# Approximate values from a learned model for possibly hypothetical materials (not first-principles results)

## Mg-Zr-Ir compound Mg3ZrIr4 [No. 1], (-311) surface plane
ML-RPBE results
OOH adsorption energy (RPBE): 2.39 eV

## AlAs0.6875P0.3125/AlP on GaAs(001)
ML-HSE06 with spin–orbit coupling results
remark: this method failed a lab check
conduction band offset (AlP relative to AlAs0.6875P0.3125): -0.29 eV

## Ba(110)/YAlO3(010) stack
ML-r2SCAN+rVV10 results
remark: this method failed a lab check
interfacial work of separation: 2.25 J m⁻²

## Pd7Se2(001) on a KO(010) substrate
ML-r2SCAN+rVV10 with HSE06 band edges results
remark: this method failed a lab check
n-type Schottky barrier height: 2.94 eV

## Nd3LaTe2C2O8 [No. 9]
ML-r2SCAN results
effective mass (holes): 1.22 mₑ

## C4H8F4MoN2O4Co [No. 152]
ML-r2SCAN+rVV10 results
effective mass (holes): 24.5 mₑ

## NbPd3Te (niobium palladium telluride) [No. 47], (111) surface plane
ML-r2SCAN results
surface energy γ: 0.68 J m⁻²

## nickel containing dissolved zirconium at 400 kelvin
ML-r2SCAN results
ΔG_seg (bulk → GB): -1.16 eV

## ferroelectric orthorhombic HfO2, native oxygen interstitial (O_i), growth conditions most conducive to defect formation
ML-r2SCAN with HSE06 band edges results
remark: further charges may be stable
defect formation energy at mid-gap: 1.27 eV

## Re(0001) on a Fe2O3(01-12) substrate
ML-r2SCAN+rVV10 with HSE06 band edges results
remark: this method failed a lab check
n-type Schottky barrier height: 1.16 eV

## Mg2Sn3O8 [P4332], Nb on Sn's site
ML-HSE06 results
remark: further charges may be stable
(0/1-) charge transition level above the VBM: 4.61 eV

## swedenborgite Be4NaSbO7(0001)
ML-r2SCAN+rVV10 results
surface energy γ: 1.94 J m⁻²

## Rb2Te(110)/K2SO4(010) heterointerface
ML-r2SCAN+rVV10 with HSE06 band edges results
valence band offset (Rb2Te relative to K2SO4): 3.40 eV

## AlGaAs2(100) [zincblende (110)]/CuSbS2(001) heterointerface
ML-r2SCAN+rVV10 with HSE06 band edges results
valence band offset (AlGaAs2 relative to CuSbS2): 0.46 eV

## Cd3BeSe4 (cadmium beryllium selenide) [No. 31], for T = 300 K
ML-r2SCAN+rVV10 results
isotopically pure lattice thermal conductivity: 3.9 W/(m·K)

## melt-quenched amorphous Ge0.68Al0.28Sn0.04O1.86
ML-r2SCAN results
remark: a learned potential made the glass
DC dielectric constant: 7.14

## Zr2Mg3As6Se16S2 [No. 146]
ML-r2SCAN results
shear modulus: 10.4 GPa

## aluminum containing dissolved platinum at 850 kelvin
ML-r2SCAN results
ΔG_seg (bulk → GB): -0.55 eV

## melt-quenched amorphous Ti0.41Ge0.33Bi0.26O1.87
ML-r2SCAN+rVV10 results
remark: a learned potential made the glass
mass density: 5.42 g cm⁻³

## P4/nmm SrHBr(001) on P4/nmm PbBrF(001)
ML-r2SCAN+rVV10 results
remark: this method failed a lab check
interfacial work of separation: 0.33 J m⁻²

## amorphous Ge19Si51S30
ML-r2SCAN+rVV10 results
remark: a learned potential made the glass
energy of formation ΔE_f: -0.13 eV atom⁻¹

## Eu5V4O15 (europium vanadium oxide) [No. 164]
ML-r2SCAN results
predicted band gap E_g: 0.00 eV

## GaAs0.3125Sb0.6875/In0.8125Al0.1875P interface, strained to In0.5Ga0.5As (110)
ML-HSE06 with spin–orbit coupling results
remark: this method failed a lab check
valence band offset (GaAs0.3125Sb0.6875 relative to In0.8125Al0.1875P): 1.13 eV

## Pd(111)/ML MoSi2N4 junction
ML-r2SCAN+rVV10 with HSE06 band edges results
remark: this method failed a lab check
n-type Schottky barrier height: 0.70 eV